Estimates, from a fitted model

Columns: ML-estimated atomic volume [Å³/atom]; ML-estimated bulk modulus [gigapascals]; ML-estimated linear thermal expansion coefficient [10⁻⁶ K⁻¹]; ML-estimated shear modulus [GPa]
SmH4C5N8: 12.2 31.8 16.2 14.9
AlNiSm3O7: 12.4 162 9.9 73
Nd2H11C4S2O14: 10.4 40.8 20.8 16.4
K9AlTl4F22: 17.1 30.3 28.7 12.7
Mo3Bi9S22: 24 32.7 13.6 18.9
Sc4N2Te2S: 19.8 70 10.3 40.5
LiYb8Si13: 19.4 80 13.2 46.0
BaTcO3: 13.3 152 10.0 78
Ag2CuF6: 13.2 51 16.1 20.6
Rb3P6IrO12: 16.5 30.7 21.2 18.7
BiCdIO2: 21 45.3 15.4 21.2
Sn3Rb: 36 19.7 25.3 9.7
Zr2Cs3Sb5S18: 28 20.6 17.8 13.3
As2H11C3NO6: 9.7 14.2 28.0 7.8
NiCuBa2ClF7: 15.6 54 15.9 23.5
Au2PbS2: 23 39.4 13.2 11.9
K3PMo9SnO44: 17.0 26.8 20.4 14.3
EuH2C6SO4: 12.7 26.0 17.2 13.1
PbNi2O4: 11.2 163 9.7 52
KH2SNO3: 12.6 21.7 33.1 10.9
NbTb7Sr2Te3O12: 17.4 96 11.7 46.2
Ti3Br7: 27 16.0 26.0 10.7
GaRb2KAs2: 33 20.3 27.1 10.0
Ni3Sr2BrF13: 13.7 58 19.5 24.9